Surrogate-model predictions for real and hypothetical materials:

We ran ML-HSE06 + spin-orbit coupling on MgZnO (Mg content 12.5%)/GaN on a (0001) Al₀.₆₂₅Ga₀.₃₇₅N substrate (remark: this method failed a lab check) and found that its ΔE_v (first layer relative to the second layer) is 0.00 eV.

When InAlSb (In content 18.75%)/CdSe on a (001) GaAs substrate is calculated with ML-HSE06 + spin-orbit coupling (remark: this method failed a lab check), the ΔE_v (first layer relative to the second layer) is 1.50 eV.

We ran ML-HSE06 + spin-orbit coupling on AlAs/GaPSb (Sb content 31.25%) on a (001) GaAs substrate (remark: this method failed a lab check) and found that its ΔE_v (first layer relative to the second layer) is -0.78 eV.

We ran ML-HSE06 + spin-orbit coupling on InP/In₀.₈₁₂₅Al₀.₁₈₇₅P₀.₇₅Sb₀.₂₅ on a (001) GaAs substrate (remark: this method failed a lab check) and found that its ΔE_v (first layer relative to the second layer) is -0.56 eV.

When InSb/InP on InP(001) is calculated with ML-HSE06 + spin-orbit coupling (remark: this method failed a lab check), the ΔE_v (first layer relative to the second layer) is 1.56 eV.

We ran ML-HSE06 + spin-orbit coupling on AlGaAs (Al content 25%)/AlAs₀.₃₁₂₅P₀.₆₂₅Sb₀.₀₆₂₅ on a (110) GaAs substrate (remark: this method failed a lab check) and found that its ΔE_v (first layer relative to the second layer) is 0.46 eV.

We ran ML-HSE06 + spin-orbit coupling on AlGaN (Al content 31.25%)/InAlN (In content 12.5%) on a (10−10) GaN substrate (remark: this method failed a lab check) and found that its ΔE_v (first layer relative to the second layer) is 0.23 eV.

We ran ML-HSE06 + spin-orbit coupling on Si/InGaAs (In content 12.5%) on a (001) Si₀.₇₅Ge₀.₂₅ substrate (remark: this method failed a lab check) and found that its ΔE_v (first layer relative to the second layer) is -0.46 eV.

We ran ML-HSE06 + spin-orbit coupling on MgO/In₀.₁₂₅Al₀.₃₁₂₅Ga₀.₅₆₂₅N on a (10−10) ZnO substrate (remark: this method failed a lab check) and found that its ΔE_v (first layer relative to the second layer) is -0.70 eV.

We ran ML-HSE06 + spin-orbit coupling on AlAsP (P content 12.5%)/GaAsSb (Sb content 18.75%) on a (110) Zn₀.₁₈₇₅Mg₀.₈₁₂₅S substrate (remark: this method failed a lab check) and found that its ΔE_v (first layer relative to the second layer) is -1.00 eV.

When InGaSb (In content 12.5%)/ZnTe on a (001) GaSb substrate is calculated with ML-HSE06 + spin-orbit coupling (remark: this method failed a lab check), the ΔE_v (first layer relative to the second layer) is 0.76 eV.

We ran ML-HSE06 + spin-orbit coupling on In₀.₂₅Al₀.₁₂₅Ga₀.₆₂₅As/In₀.₂₅Al₀.₅₆₂₅Ga₀.₁₈₇₅As on a (001) GaAs substrate (remark: this method failed a lab check) and found that its ΔE_v (first layer relative to the second layer) is 0.25 eV.

We ran ML-HSE06 + spin-orbit coupling on In₀.₁₈₇₅Ga₀.₈₁₂₅As₀.₆₂₅P₀.₃₇₅/InAlP (In content 18.75%) on a (001) GaAs substrate (remark: this method failed a lab check) and found that its ΔE_v (first layer relative to the second layer) is 0.71 eV.

When Al0.8125Ga0.1875As/In0.125Al0.25Ga0.625As0.3125P0.6875 on Ge(110) is calculated with ML-HSE06 + spin-orbit coupling (remark: this method failed a lab check), the ΔE_v (first layer relative to the second layer) is -0.06 eV.

We ran ML-HSE06 + spin-orbit coupling on ZnS0.3125Se0.6875/GaAs on GaAs(001) (remark: this method failed a lab check) and found that its ΔE_v (first layer relative to the second layer) is -1.00 eV.

We ran ML-HSE06 + spin-orbit coupling on InAs/In0.1875Al0.8125As0.4375Sb0.5625 on InAs(001) (remark: this method failed a lab check) and found that its ΔE_v (first layer relative to the second layer) is -0.08 eV.

We ran ML-HSE06 + spin-orbit coupling on InAsP (P content 43.75%)/Hg₀.₀₆₂₅Zn₀.₉₃₇₅S₀.₁₂₅Te₀.₈₇₅ on a (001) InP substrate (remark: this method failed a lab check) and found that its ΔE_v (first layer relative to the second layer) is -0.13 eV.

We ran ML-HSE06 + spin-orbit coupling on AlAsP (P content 18.75%)/Al₀.₉₃₇₅Ga₀.₀₆₂₅As₀.₂₅Sb₀.₇₅ on a (001) GaAs substrate (remark: this method failed a lab check) and found that its ΔE_v (first layer relative to the second layer) is -1.21 eV.

We ran ML-HSE06 + spin-orbit coupling on In₀.₆₂₅Al₀.₀₆₂₅Ga₀.₃₁₂₅As/In₀.₄₃₇₅Al₀.₅Ga₀.₀₆₂₅As on a (110) InP substrate (remark: this method failed a lab check) and found that its ΔE_v (first layer relative to the second layer) is 0.26 eV.

We ran ML-HSE06 + spin-orbit coupling on InAlAs (In content 6.25%)/InAlAs (In content 25%) on a (001) GaSb substrate (remark: this method failed a lab check) and found that its ΔE_v (first layer relative to the second layer) is -0.02 eV.

When Al₀.₁₂₅Ga₀.₈₇₅As₀.₃₇₅P₀.₆₂₅/AlGaP (Al content 18.75%) on a (001) GaAs substrate is calculated with ML-HSE06 + spin-orbit coupling (remark: this method failed a lab check), the ΔE_v (first layer relative to the second layer) is 0.15 eV.

When SiSn (Sn content 12.5%)/InAsP (P content 6.25%) on a (001) InP substrate is calculated with ML-HSE06 + spin-orbit coupling (remark: this method failed a lab check), the ΔE_v (first layer relative to the second layer) is 0.07 eV.

When In₀.₁₈₇₅Ga₀.₈₁₂₅As₀.₈₁₂₅P₀.₁₈₇₅/AlAs on a (001) InP substrate is calculated with ML-HSE06 + spin-orbit coupling (remark: this method failed a lab check), the ΔE_v (first layer relative to the second layer) is 0.48 eV.

We ran ML-HSE06 + spin-orbit coupling on In0.5625Ga0.4375Sb/In0.8125Al0.1875As0.3125Sb0.6875 on InP(110) (remark: this method failed a lab check) and found that its ΔE_v (first layer relative to the second layer) is 0.28 eV.